Properties predicted by machine learning (not first-principles results).

ML-r2SCAN+rVV10 with HSE06 band edges run on I41/amd Sn(110) on Fm-3m CeO2(111) (remark: this method failed a lab check) finished: n-SBH = 0.78 eV
ML-DFT (r2SCAN) run on C7H9NO [P21/c] finished: ε(0) = 3.88
ML-DFT (r2SCAN) run on ordered Mg0.5Zn0.5I2 [I41cd], temperature: 300 finished: average lattice thermal conductivity κ_L at 300 K without isotope scattering (Boltzmann transport equation, r2SCAN) = 0.313 W/(m K)
ML-r2SCAN+rVV10 with HSE06 band edges run on BaB2O4(11-20) with a Ba2TiSi2O8(100) overlayer finished: valence band discontinuity ΔE_v (positive if higher in Ba2TiSi2O8) = -0.33 eV
ML-r2SCAN+rVV10 run on Cs3Ba2CdSbAs6 [C2/c] finished: shear elastic modulus = 12.4 GPa
ML-DFT (r2SCAN) run on V4Fe8Ga3Si [Pm-3m] finished: ΔH_f = -0.19 eV per atom
ML-HSE06 + spin-orbit coupling run on Zn0.5Cd0.5Se/In0.125Ga0.875As0.125Sb0.875 on InAs(110) (remark: this method failed a lab check) finished: conduction band discontinuity ΔE_c (positive if higher in In0.125Ga0.875As0.125Sb0.875) = 0.42 eV
an ML model of the study of adsorption in HSE06 (starting from r2SCAN+rVV10's structures) run on KRa3Na2P3O12 [R3m], (01-12) surface finished: adsorption energy E_ads of H2O calculated with the HSE06 hybrid functional = -0.94 eV
ML-HSE06 + spin-orbit coupling run on InAlN (In fraction 0.25)–InGaN (In fraction 0.375) heterointerface, coherently strained to (10−10)-oriented Al0.4375Ga0.5625N (remark: this method failed a lab check) finished: valence band discontinuity ΔE_v (positive if higher in In0.25Al0.75N) = -0.60 eV
ML-hybrid DFT (HSE06) run on CuPoSbSe3 [P212121] finished: estimated bandgap energy = 1.11 eV
ML-DFT (r2SCAN) run on La8In6PdAu [P4/mmm] finished: estimated bandgap energy = 0.00 eV
ML-DFT (r2SCAN) run on NdIn2GaO3 [Pmmn] finished: ΔH_f = -1.94 eV per atom